Estimated by a model fitted to DFT

At the estimated HSE06 level, the Ge–Te complex (Ge_{Zn}–Te_{O}) in wurtzite ZnO shows a binding energy E_b for Fermi energy at the conduction band edge (isolated defects minus complex) of 0.37 eV.

According to ML-estimated HSE06, the Ag–Mg complex (Ag_{Zr}–Mg_{Zr}) in monoclinic HfZrO4 in Pc, no. 7 (ordered arrangement of the alloy atoms) (remark: shallow levels aren't counted) has an ε(5-/4-) − E_v of 2.3 eV.

At the surrogate HSE06 level, the Mg–O complex (Mg_{Y}–O_{i}) in C-type Y2O3 shows a binding energy E_b for (Mg_{Y}–O_{i})[0] formed from Mg_{Y}[0] + O_{i}[0] (isolated defects minus complex) of 0.89 eV.

At the ML-estimated HSE06 level, the C–Mn complex (C_{O}–Mn_{In}) in bixbyite In2O3 shows a binding energy E_b for Fermi energy at the conduction band edge (isolated defects minus complex) of 1.08 eV.

At the estimated HSE06 level, the Re–Sn complex (Re_{Mo}–Sn_{Mo}) in 2H-MoS2 shows a binding energy E_b for neutral pair from neutral constituents (isolated defects minus complex) of 1.2 eV.

According to ML-HSE06, Hf on Ga's site next to interstitial F in wurtzite GaN in P63mc has a binding energy E_b for (Hf_{Ga}–F_{i})[+] formed from Hf_{Ga}[+] + F_{i}[0] (isolated defects minus complex) of 0.58 eV.

According to surrogate HSE06, the P–Zn complex (P_{Ga}–Zn_{Ga}) in beta-Ga2O3 has a binding energy E_b for (P_{Ga}–Zn_{Ga})[+] formed from P_{Ga}[2+] + Zn_{Ga}[-] (isolated defects minus complex) of 1.02 eV.

At the ML-HSE06 level, the Pt–Fe complex (Pt_{Si}–Fe_{i}) in c-Si (remark: shallow levels aren't counted) shows an ε(-/0) − E_v of 0.93 eV.